Crystal; Symmetry; Method; Predicted band gap [eV]
NaMnRhO4; P4122; ML-hybrid DFT (HSE06); 2.57
Na2 Ni1 O2; Immm; ML-hybrid DFT (HSE06); 3.56
Cr1 O48 Pb16 Zr15; P1; ML-hybrid DFT (HSE06); 2.41
Ca1 Nb4 O12 V1; Pca2_1; ML-hybrid DFT (HSE06); 1.29
ordered SnSe0.8S0.2; C2/m; ML-hybrid DFT (HSE06); 0.00
Be1 Cd1 S1 Se1; R3m; an ML model of an optimally tuned hybrid with spin-orbit coupling; 3.07
Co1 F6 In1 Tl1; C2; ML-hybrid DFT (HSE06); 4.39
K1 Na1 O12 Se2 Ta2; P312; ML-hybrid DFT (HSE06); 3.96
ScAg2PO4; I222; ML-hybrid DFT (HSE06); 0.91
Al3 Ga1 Nb4 Se4 Te4; Pmna; ML-hybrid DFT (HSE06); 0.75
Rb3Cd2F7; I4/mmm; ML-hybrid DFT (HSE06); 5.67
Li2BeIn2As5; Cmcm; ML-DD-r²SCANH with spin-orbit coupling; 0.44
Al1 Sc1 Se3; Cmc2_1; ML-hybrid DFT (HSE06); 2.31
C12H6MnN2O4; C2/c; ML-hybrid DFT (HSE06); 2.76
CsGaB3; R-3m; ML-hybrid DFT (HSE06); 1.56
Cs2AgScI6; Fm-3m; ML-DD-RSH-CAM with spin-orbit coupling; 3.71
K5InGa2Se7; C2/m; ML-DD-r²SCANH with spin-orbit coupling; 3.44
K2 Se6 U2 V1; P2/c; ML-hybrid DFT (HSE06); 0.99
Na2SbOF5; C2/c; ML-hybrid DFT (HSE06); 5.64
As2 Ba3 Cd1 O2 Zn2; R3; ML-DD-RSH-CAM with spin-orbit coupling; 1.13
Cr1 F3 O4 Rb2 S1; P2_12_12_1; ML-hybrid DFT (HSE06); 5.47
Ag2 Cl8 Mn1 Na4; C2/m; ML-hybrid DFT (HSE06); 4.23
Sb1 Sc3 Te2; R-3m; ML-hybrid DFT (HSE06); 0.00
Rb1 Te2 Y1; I-42d; ML-HSE06+D3; 2.95